Machine-learning estimates, not calculations

Q: What does estimated r2SCAN+rVV10 give for the interface between Cu(001) and HfGeO4(112) (scheelite type) (remark: this method failed a lab check: a work of adhesion's change between two substrates)?
A: The work of interfacial separation per unit area is 1.7 J m⁻².

Q: What does estimated r2SCAN+rVV10 give for bcc Mo(110) on top of WC-type MoP(10-11)?
A: The interface separation energy is 4.7 J m⁻².

Task: estimate the estimated r2SCAN+rVV10 result for Cu3Au-type PaIr3(110) on top of α-Pt2Si(101).
Answer: interface separation energy 3.5 J m⁻²

Task: estimate the estimated r2SCAN+rVV10 result for I-4 Ni3P(110) on Fm-3m Cs2SnCl6(111) (remark: this method failed a lab check: work of separation).
Answer: interface separation energy 0.5 J m⁻²